## Y₇NbSi₈O₂₈ (P1)
ML-r2SCAN meta-GGA results
isotopically pure average lattice thermal conductivity at 300 K (r2SCAN, BTE): 4 W/m-K

## monolayer PdS2 on Sc(0001)
ML-r2SCAN+rVV10 results
work of separation without relaxation: 6.8 J m-2

## HgZrO₃ (Pbam), vanadium on the zirconium site
ML-r2SCAN with HSE06 band edges results
remark: further charges may be stable
acceptor ionization energy (0/-1): 2.5 eV

## In0.625Al0.375As/In0.25Ga0.75As on GaSb(001)
ML-HSE06 + SOC results
remark: this method failed a lab check
valence-band edge of In₀.₆₂₅Al₀.₃₇₅As above that of In₀.₂₅Ga₀.₇₅As: -0.3 eV